Learned estimates of DFT results for possibly hypothetical materials (not calculations)

crystal  space group  case  theory  remark  result
Al$_{0.42}$Si$_{0.41}$Li$_{0.17}$O$_x$ glass  -  -  ML-r²SCAN+rVV10  a learned potential made the glass  density (d) 2.54 g/cc
CuSc  P4$_1$, #76  -  ML-GGA-PBEsol  -  electrical resistivity at 300 K 72 μΩ·cm
In (101)–monolayer WSSe (Se side down) interface  -  -  ML-r²SCAN+rVV10 with HSE06 band edges  this method failed a lab check  barrier height Φ$_{Bn}$ 0.70 eV
Li (110)/Al$_2$O$_3$ (11$\bar{2}$0) (corundum structure)  -  -  ML-r²SCAN+rVV10  this method failed a lab check  work of separation W$_{sep}$ 1.49 J/m^2
amorphous Hf59Al32K9 oxide  -  -  ML-r²SCAN+rVV10  a learned potential made the glass  tensile modulus 133 GPa
SnKRbS$_2$  Cmc2$_1$, #36  -  ML-r²SCAN+rVV10  -  CBM effective mass 0.56 m_e
Al0.5Ga0.5N/In0.125Al0.5625Ga0.3125N on AlN(0001)  -  -  ML-HSE06+SOC  this method failed a lab check  conduction band offset (second layer relative to the first layer) -0.44 eV
TbY3Al2Pd12Au2  I4/mmm  -  ML-r²SCAN  -  ΔH$_f$ -0.89 eV/atom
HgF$_2$ (111) (Fm$\bar{3}$m) on a ZnGeN$_2$ (010) (Pna2$_1$) substrate  -  -  ML-r²SCAN+rVV10 with HSE06 band edges  -  valence band offset (film relative to the substrate) -1.37 eV
F-43m NiMnSb(100) on P63/mmc Dy(10-10)  -  -  ML-r²SCAN+rVV10  this method failed a lab check  work of separation W$_{sep}$ 3.32 J/m^2
BP (110) (F$\bar{4}$3m) on a SiO$_2$ (10$\bar{1}$1) (P3$_2$21) substrate, coincidence cell 2  -  -  ML-r²SCAN+rVV10 with HSE06 band edges  -  valence band offset (film relative to the substrate) 3.53 eV
Cr$_5$As$_3$  Pnma, #62  -  ML-GGA-PBEsol  -  electrical resistivity at 300 K 189 μΩ·cm
YMnBi2  P-3m1, No. 164  -  ML-HSE06  -  estimated bandgap energy 0.00 eV
Ni$_9$GaGe$_4$  I4/mcm, #140  -  ML-r²SCAN  -  shear modulus μ 56 GPa
K (110)/MgF$_2$ (101) (rutile type)  -  -  ML-r²SCAN+rVV10  this method failed a lab check  work of separation W$_{sep}$ 0.32 J/m^2
TcTl$_3$F$_7$  Cm, #8  -  ML-r²SCAN+rVV10  -  hole mass 12.0 m_e
Ni$_3$B/GaN (000$\bar{1}$)  -  -  ML-r²SCAN with HSE06 band edges  this method failed a lab check  barrier height Φ$_{Bn}$ 0.70 eV
MoO$_2$ (100) (P4$_2$/mnm)/GeS (100) (Pnma) contact  -  -  ML-r²SCAN+rVV10 with HSE06 band edges  this method failed a lab check  barrier height Φ$_{Bn}$ 1.72 eV
Fm-3m CaTe(100) on Fm-3m ScS(100)  -  -  ML-r²SCAN+rVV10  this method failed a lab check  work of separation W$_{sep}$ 0.62 J/m^2
crystalline WC on a-HfSiO$_4$, with 2 O/nm² at the interface  -  -  ML-r²SCAN  a learned potential made the glass; this method failed a lab check  effective work function 5.17 eV
AgK$_2$Sb  Cmcm, #63  300 K  ML-r²SCAN+rVV10  -  lattice thermal conductivity without isotope scattering 1.18 W/(m·K)
amorphous In70Mg16Mo14 oxide  -  -  ML-r²SCAN+rVV10  a learned potential made the glass  density (d) 6.36 g/cc
C$_6$H$_{16}$Br$_2$N$_2$O$_3$  P2$_1$, #4  -  ML-r²SCAN+rVV10  -  bulk elastic modulus 15.1 GPa
ZrNi2Ga on InP(001)  -  -  ML-r²SCAN with HSE06 band edges  this method failed a lab check  barrier height Φ$_{Bn}$ 0.20 eV
TcCsK$_2$Br$_6$  C2/m, #12  -  ML-r²SCAN+U  -  CBM effective mass 9.8 m_e
Mg$_2$Sn (111) (Fm$\bar{3}$m) on a Ba$_3$P$_4$ (100) (Fdd2) substrate  -  -  ML-r²SCAN+rVV10 with HSE06 band edges  -  valence band offset (film relative to the substrate) 0.91 eV
NiSnF$_6$  R$\bar{3}$m, #166  -  ML-r²SCAN  -  estimated bandgap energy 3.04 eV
TaLi$_7$O$_6$  R3, #146  Mn atom occupying a Ta lattice site, under the most favorable growth conditions for the defect  ML-r²SCAN with HSE06 band edges  further charges may be stable  defect formation enthalpy with the Fermi energy at midgap -0.36 eV
amorphous Si67Al17La16 oxide  -  -  ML-HSE06  a learned potential made the glass  estimated bandgap energy with band tails included 5.73 eV
TaScFeO$_5$  P$\bar{1}$, #2  -  ML-DD-r²SCANH with spin-orbit coupling  -  estimated bandgap energy 3.27 eV
Al$_2$B$_5$RhW$_5$(10$\bar{1}$4) surface  R32, #155  -  ML-r²SCAN  -  E$_{vac}$ − E$_F$ 4.61 eV
Fm-3m Au(100) on Fd-3m LaMg2(111)  -  -  ML-r²SCAN+rVV10  this method failed a lab check  work of separation W$_{sep}$ 3.23 J/m^2